Rough figures, taken from calculations and perturbed at random.

When boron incorporated in the film on the germanium site surrounded by 5 titanium and 3 germanium atoms (site 5) in sample 3 of germanium contacted with amorphous Ti₀.₅₀Ge₀.₅₀ is treated with approximate HSE06 with spin–orbit coupling, the n-SBH change is about 0.08 eV.
In the case of substitutional Ga on Si site 3 (6 Ti, 1 Ge and 1 Si neighbors) in the amorphous Ti₀.₅₀(Si,Ge)0.50 contact layer on Si₀.₅Ge₀.₅ (sample 9), the n-SBH change from approximate r2SCAN (VASP, relaxed) is about 0.0 eV.
For arsenic incorporated in the film on the silicon site surrounded by 5 titanium and 3 silicon atoms (site 7) in sample 11 of silicon contacted with amorphous Ti₀.₅₀Si₀.₅₀, we find the approximate r2SCAN (Ansatz, on VASP's structure) n-SBH change to be about -0.1 eV.
For P_Si at the a-Ti₀.₅₀(Si,Ge)0.50/Si₀.₅Ge₀.₅ contact (sample 6, plane 1, site 3, nearest neighbours: 4 Ti, 2 Si), the approximate r2SCAN (VASP, unrelaxed, cells: 2, k points: 2) n-SBH change is about 0.0 eV.
